Estimated by a model fitted to DFT

At the ML-r2SCAN level, Si interstitial in the +2 charge state in ZnTe (zinc-blende) shows an activation energy for migration of 0.91 eV.
At the ML-estimated r2SCAN level, Sn_i with charge +4 in AlAs (zinc-blende) shows a kinetic barrier to long-range diffusion of 2.13 eV.
According to ML-r2SCAN, interstitial Hf, q = +1 in GaSb (F-43m) (zinc-blende) has an activation energy for migration of 1.73 eV.
At the ML-predicted r2SCAN level, interstitial Te with charge 0 in AlN (P63mc) (wurtzite) shows an activation energy for migration of 1.09 eV.
At the estimated HSE06 level, the +2 state of the Ta interstitial in In2O3 (Ia-3) (bixbyite) shows a migration barrier of 1.67 eV.
At the ML-predicted HSE06 level, vacancy-mediated Hf diffusion in SiC (P63mc) (4H, on Si's site, paired with a vacancy of Si, charge +1) shows a migration enthalpy of 6.01 eV.
According to ML-predicted HSE06, the +2 state of Ca in interstitial configuration in LiTaO3 (rhombohedral) has a long-range migration barrier of 2.08 eV.
At the estimated r2SCAN level, the +2 state of Te substituting O and migrating via a O vacancy in hexagonal La2O3 shows a migration barrier of 2.29 eV.
According to ML-r2SCAN, S migration by the vacancy mechanism in CoSi2 (Fm-3m) (fluorite-type, on Co's site, paired with a vacancy of Co) has a diffusion barrier of 2.99 eV.
According to ML-estimated r2SCAN, interstitial N diffusion in SnO (P4/nmm) (tetragonal, charge +1) has a migration barrier of 1.28 eV.
According to ML-estimated r2SCAN, Pd(i) in charge state +3 in orthorhombic YF3 has an activation energy for migration of 2.04 eV.
According to ML-estimated r2SCAN, Ge_i^+4 in rutile SnO2 has a diffusion barrier of 0.5 eV.
At the surrogate r2SCAN level, nitrogen hopping via vacancies in NiSi (Pnma) (orthorhombic, on Ni's site, paired with a vacancy of Ni) shows a long-range migration barrier of 2.19 eV.
According to surrogate r2SCAN, C-site Ni with an adjacent C vacancy with charge 0 in C (diamond-cubic) has a diffusion barrier of 7.44 eV.
According to ML-estimated r2SCAN, the La_Cd-V_Cd pair [-1] in CdTe (F-43m) (zinc-blende) has a hopping barrier for long-range diffusion of 1.42 eV.
At the ML-r2SCAN level, the +3 state of Fe_i in HfO2 (Pca21) (polar orthorhombic) shows a migration enthalpy of 2.84 eV.
At the ML-estimated HSE06 level, interstitial Zr diffusion in Sc2O3 (Ia-3) (bixbyite, charge +4) shows a kinetic barrier to long-range diffusion of 2.38 eV.
At the ML-predicted HSE06 level, Ta(i) carrying total charge +3 in Al2O3 (corundum) shows a migration enthalpy of 3.33 eV.
At the ML-predicted r2SCAN level, Ga-site Mn with an adjacent Ga vacancy with charge -2 in GaN (wurtzite) shows an energy barrier for diffusion (excluding formation) of 2.32 eV.
According to ML-HSE06, the C_Ga-V_Ga pair [-2] in β-Ga2O3 has a migration barrier of 2.79 eV.
According to estimated HSE06, vacancy-mediated Ta diffusion in TiO2 (P42/mnm) (rutile, on Ti's site, paired with a vacancy of Ti, charge -3) has a migration energy of 2.45 eV.
According to ML-predicted HSE06, Bi_int^+1 in germanium has an activation energy for migration of 1.34 eV.
According to ML-predicted r2SCAN, the +2 state of diffusing Ge interstitials in BAs (zinc-blende) has a migration enthalpy of 1.94 eV.
At the ML-HSE06 level, vanadium migration by the interstitial mechanism in Si3N4 (P63/m) (β-phase, charge +1) shows a migration barrier of 0.65 eV.
According to estimated r2SCAN, interstitial Zr diffusion in Y3Al5O12 (Ia-3d) (garnet, charge +4) has a hopping barrier for long-range diffusion of 1.52 eV.
At the surrogate r2SCAN level, C interstitial in the -2 charge state in SiO2 (P3221) (α-quartz) shows a migration barrier of 1.72 eV.
According to surrogate r2SCAN, mobile interstitial Ru [+2] in bulk hexagonal BN has a rate-limiting migration barrier of 0.7 eV.
According to surrogate HSE06, the interstitial Si atom in the +2 charge state in bixbyite Y2O3 has a migration barrier of 1.86 eV.
According to estimated r2SCAN, interstitially diffusing B in charge state +1 in InGaZnO4 (ordered crystalline) has a rate-limiting migration barrier of 1.28 eV.
At the surrogate r2SCAN level, Fe on interstitial sites, q = +3 in GaAs (zinc-blende) shows an energy barrier for diffusion (excluding formation) of 0.88 eV.
At the ML-predicted HSE06 level, interstitial Au diffusion in MgO (Fm-3m) (rock-salt, charge +3) shows a migration energy of 1.57 eV.
According to ML-predicted r2SCAN, La migration by the interstitial mechanism in WSe2 (P63/mmc) (bulk 2H, charge +3) has an activation energy for migration of 1.59 eV.